Surrogate-model predictions

Within ML-estimated r2SCAN+rVV10, the rhombohedral BiAlO3(11-20)/orthorhombic Rb2Se3(010) interface is found to have a W_sep of 0.6 J m-2.